Surrogate-model predictions

[ML-estimated hybrid DFT (HSE06)] monoclinic HfO2 (P21/c), Sr on Hf's site next to interstitial Cr (remark: shallow levels aren't counted): (0/1−) charge transition level below the CBM = 2.39 eV
[ML-estimated hybrid DFT (HSE06)] monoclinic ZrO2 (P21/c), Nb on Zr's site next to interstitial Cu (remark: shallow levels aren't counted): (4+/3+) charge transition level below the CBM = 4.77 eV